Estimated by a model fitted to DFT

With surrogate r2SCAN+rVV10, we obtain for orthorhombic Zr3AlN(010)/hexagonal Nb4AlC3(0001) an interface separation energy of 3.88 J/m^2. With surrogate r2SCAN+rVV10, we obtain for Pnma Ir2Si(010) on P-3m1 Ni2In3(10-10) an interface separation energy of 3.01 J/m^2. With surrogate r2SCAN+rVV10, we obtain for tetragonal CdZnTe2(112) [zincblende (110)]/orthorhombic Sc2S3(001) an interface separation energy of 0.43 J/m^2. With surrogate r2SCAN+rVV10, we obtain for orthorhombic CdP2(100)/tetragonal Cu2ZnGeS4(110) an interface separation energy of 0.72 J/m^2. Calculations on I4/mcm Ta2Si(112) on Fm-3m Ag(111) with surrogate r2SCAN+rVV10 yield an interface separation energy of 2.65 J/m^2. Calculations on Cmc21 WP2(111) on P-62m CaP(10-10) with surrogate r2SCAN+rVV10 (remark: this method failed a lab check: work of separation) yield an interface separation energy of 1.8 J/m^2. Calculations on hexagonal ZrB2(10-11)/tetragonal TaP(001) with surrogate r2SCAN+rVV10 yield an interface separation energy of 4.4 J/m^2. Calculations on I41/amd Sn(100) on Fm-3m Cs2GeF6(110) with surrogate r2SCAN+rVV10 (remark: this method failed a lab check: work of separation) yield an interface separation energy of 0.34 J/m^2. Calculations on CsCl-type ErMg(110)/tetragonal BaWO4(112) with surrogate r2SCAN+rVV10 (remark: this method failed a lab check: work of separation) yield an interface separation energy of 1.39 J/m^2. With surrogate r2SCAN+rVV10, we obtain for Co(0001)/Hf-terminated SrHfO3(101) (remark: this method failed a lab check: a work of adhesion's change between two substrates) a work of interfacial separation per unit area of 1.67 J/m^2. With surrogate r2SCAN+rVV10, we obtain for Pnma NiGe(101) on Pnma TlF3(101) (remark: this method failed a lab check: work of separation) an interface separation energy of 2.72 J/m^2. Calculations on hexagonal Re(0001)/orthorhombic perovskite SrNbO3(010) with surrogate r2SCAN+rVV10 yield an interface separation energy of 2.64 J/m^2. With surrogate r2SCAN+rVV10, we obtain for P63/mmc Co(10-10) on Fm-3m Au(111) an interface separation energy of 3.11 J/m^2. Calculations on I4/mcm Ta2B(001) on I41/amd Sn(110) with surrogate r2SCAN+rVV10 yield an interface separation energy of 2.75 J/m^2. With surrogate r2SCAN+rVV10, we obtain for I4/mmm In(110) on I4/mcm W5Si3(100) an interface separation energy of 2.25 J/m^2. Calculations on Pm-3m Ni3Si(100) on Fm-3m TmN(100) with surrogate r2SCAN+rVV10 (remark: this method failed a lab check: work of separation) yield an interface separation energy of 3.22 J/m^2. Calculations on hexagonal BaAg5(0001)/rhombohedral InF3(0001) with surrogate r2SCAN+rVV10 (remark: this method failed a lab check: work of separation) yield an interface separation energy of 1.71 J/m^2. With surrogate r2SCAN+rVV10, we obtain for Cmcm NiB(111) on Pm-3m NbIr3(100) an interface separation energy of 4.68 J/m^2. With surrogate r2SCAN+rVV10, we obtain for hexagonal NiSb(10-11)/orthorhombic Na2PtO2(001) (remark: this method failed a lab check: work of separation) an interface separation energy of 0.96 J/m^2. With surrogate r2SCAN+rVV10, we obtain for rutile-type IrO2(110)/cubic HfRu(110) an interface separation energy of 4.66 J/m^2. With surrogate r2SCAN+rVV10, we obtain for orthorhombic CaBr2(110)/cubic YNiBi(110) an interface separation energy of 0.65 J/m^2. Calculations on orthorhombic Ti6Ge5(010)/hexagonal HfB2(10-11) with surrogate r2SCAN+rVV10 yield an interface separation energy of 3.38 J/m^2. Calculations on monoclinic BiVO4(010)/tetragonal K2PdCl4(001) with surrogate r2SCAN+rVV10 yield an interface separation energy of 0.23 J/m^2. Calculations on antifluorite Ir2P(100)/rhombohedral NaLuS2(10-14) with surrogate r2SCAN+rVV10 (remark: this method failed a lab check: work of separation) yield an interface separation energy of 1.87 J/m^2.